Note: every value here is a machine-learned estimate of the named method's result; none was calculated or measured. Some random noise has been added.

The neutral-pair binding energy (positive when the pair is more stable than its separate neutral parts) that surrogate HSE06 assigns to the nearest-neighbour pair of Br substituting for Se and substitutional Si on the Se site in monolayer WSe2 is 1.6 eV.
Question: For the Pd_W substitutional defect with the Cd-on-W substitution as its nearest neighbour in monolayer WS2, what is the defect binding energy (pair and separate parts all uncharged, positive means bound) in surrogate HSE06? Answer: 1.4 eV.
In surrogate r2SCAN, the segregation energy per dopant atom associated with one S atom in place of a host Si atom at the junction of TiCu (relaxed from COD 1524654) and Si(001) (remark: an idealized interface) is -2.4 eV.
Entry for the Pd interstitial at the plane of contact between Pt2Ga3 and Si(111) (remark: an idealized interface): surrogate r2SCAN bulk-to-interface segregation energy = -1.33 eV.
Within surrogate r2SCAN+rVV10, the work of separation (relaxed, with the impurity staying on whichever surface gives the lower energy) for La(111) on W-ended tungsten carbide-type WC(0001) with 6.8 atoms/nm² of S trapped beneath the film (remark: this method has passed no lab check, and failed one on pairs that react) comes to about 1.92 J/m².
For baddeleyite-type ZrO2(001) coated with Pt(111), with 1.9e14 atoms/cm² of C at the boundary (remark: this method failed a lab check: a work of adhesion's change between two substrates), the interfacial work of separation (both surfaces relaxed, impurity retained by the one that binds it more strongly) at the surrogate r2SCAN+rVV10 level of theory is 1.5 J/m2.
Property: segregation energy; system: one H atom in an interstitial position in the interfacial region of Gd5Si3/Ge(111) (remark: an idealized interface); surrogate r2SCAN value: -2.01 eV.
Applied to Ni(111) bonded to polar orthorhombic hafnia-type ZrO2(100) with a sheet density of 9.1e14 B atoms per cm² in between (remark: this method failed a lab check: a work of adhesion's change between two substrates), surrogate r2SCAN+rVV10 gives the relaxed work of separation (impurity left on the energetically preferred surface) as about 2.05 J/m2.
The defect-pair binding energy (all species neutral, positive for attraction) that surrogate HSE06 assigns to the O interstitial paired with the Cr-on-W substitution at nearest-neighbour distance in WSe2 (P63/mmc) is 0.8 eV.
Our surrogate HSE06 estimate of the association energy (energy released on pairing, with all species neutral) for a vacancy left by a missing Ge atom and Br on the O sublattice on neighbouring sites in quartz-type GeO2 is 6.5 eV.
We consider the Pd(001)/lithiophosphate-type Li3PO4(010) boundary decorated with O at a dose of 1.1e15 cm^-2 (remark: not checked against measurements), for which the surrogate r2SCAN relaxed separation energy per unit area is about 0.2 J/m².
In the surrogate HSE06 description of the nearest-neighbour pair of the Sb-on-O substitution and interstitial H in InGaZnO4 (remark: all defects neutral), the defect-defect binding energy is 0.82 eV.
